These calculated values have been blurred a little, so none is exact.

The predicted minimum segregation energy for Au in the Ta matrix (T = 650 K), using approximate DFT (r2SCAN), is -0.4 eV.
Question: For Ir in the Al matrix (T = 850 K), what is the minimum segregation energy in approximate DFT (r2SCAN)? Answer: -0.9 eV.
For the minimum segregation energy of Ca in the W matrix (T = 700 K), approximate DFT (r2SCAN) yields about -1.52 eV.
Estimated minimum segregation energy for Re in the Ni matrix (T = 450 K) (approximate DFT (r2SCAN)): -0.2 eV.
In the approximate DFT (r2SCAN) description of Cu in Pt at 500 K, the minimum segregation energy is about 0.17 eV.
